Surrogate-model predictions

estimated r2SCAN+rVV10 predicts that hexagonal Sc2O2S(0001) covered by cubic Si(111) has a work of separation of 0.98 J/m².
estimated r2SCAN+rVV10 predicts that orthorhombic YGe(010) covered by orthorhombic TiGe2(001) has a work of separation of 2.33 J/m².
estimated r2SCAN+rVV10 gives C2/m Pt3Si(10-1) on P42/mnm SnO2(100) (remark: this method failed a lab check: work of separation) a work of separation of 1.39 J/m².
estimated r2SCAN+rVV10 predicts that hexagonal BaAgSb(10-10) covered by bcc Li(100) (remark: this method failed a lab check: work of separation) has a work of separation of 0.78 J/m².